ordered BeTe0.75Se0.25 in I-42m, No. 121; ML-r²SCAN and r²SCAN+rVV10; refractive index 2.56
Zn7HfPO4N5 in Cc; ML-r²SCAN shifted to the HSE06 gap; onset of direct absorption at 10 per μm 4.36 eV
Sr2GaO3Cl in I4mm, No. 107; ML-r²SCAN; largest shear d 8.9 pC/N
ScNi2CuAl2 in P-3m1, No. 164; ML-r²SCAN; elastic constant (C44) 50.3 GPa
LaIr2Al3 in Cmcm; ML-r²SCAN; sunlight absorbed by an opaque piece 42.5 %
Sr4Cu2TeSO12 in P-1; ML-r²SCAN and HSE06; ionic permittivity 10.5
ZnCu3O4 in P4/mmm, No. 123; ML-r²SCAN+U; magnetisation 0.000 T
YScMnZn8 in P63/m, No. 176; ML-r²SCAN; absorption of a small sphere in water (700 to 1350 nm) 4.53 μm²/μm³